Co2SrSc3 (P4/mmm), neutral scandium vacancy defect (VSc), at the Sc-rich extreme; ML-r2SCAN; ΔE_f 2.17 eV
WLi6N4 (P6_3mc), neutral nitrogen vacancy defect (VN), at the N-rich extreme; ML-r2SCAN; ΔE_f 4.21 eV
InZr3C (Pm-3m), neutral carbon vacancy defect (VC), at the C-rich extreme; ML-r2SCAN; ΔE_f 2.36 eV
CsAsS2 (P2_1/c), neutral sulfur vacancy defect (VS), at the S-rich extreme; ML-r2SCAN+rVV10; ΔE_f 1.22 eV